KCo2ThN2 (P42/mcm) was studied in ML-HSE, where its predicted Eg equals 0.05 eV.
BaBi2HgO5 (Pnma) was studied in ML-HSE, where its predicted Eg equals 2.94 eV.
KBa14Ca11Ti21Sb27 (P63/mcm) was studied in ML-HSE, where its predicted Eg equals 0.00 eV.
Within ML-HSE, AgIn2PaF8 (P2/m) is found to have a predicted Eg of 1.83 eV.
Ag3Cu3TaO7 (R3) was studied in ML-HSE, where its predicted Eg equals 2.45 eV.
Within ML-HSE, Ba3Lu2O7 (I4/mmm) is found to have a predicted Eg of 0.00 eV.
Te18H24PdN12O10V2 (P-1) was studied in ML-HSE, where its predicted Eg equals 1.65 eV.
Sr8Zr3Ta4O24 (I4/mmm) was studied in an ML model of an optimally tuned hybrid with spin-orbit coupling, where its predicted Eg equals 5.01 eV.